Surrogate-model predictions

crystal  system  theory  result
quartz-type GeO2  As on O's site next to Se on O's site  ML-estimated HSE06  binding energy (positive if they attract) (As_O(+2) + Se_O(+1) → As_O–Se_O(+3)) 1.39 eV
crystalline InGaZnO4, with Ga and Zn ordered in rows  Ca atom occupying an In site paired with a F interstitial  ML-HSE06  pair binding energy for a Fermi level at the conduction band's bottom 0.06 eV
wurtzite AlN  complex of a P atom occupying a N site and interstitial Li  ML-HSE06  fixed-charge binding energy (q = +1) 0.18 eV
zinc-blende CdTe  interstitial Cl adjacent to one N atom in place of a host Te atom  surrogate HSE06  stabilization energy of the pair in N_Te(-1) + Cl_i(+1) → N_Te–Cl_i(0) 0.91 eV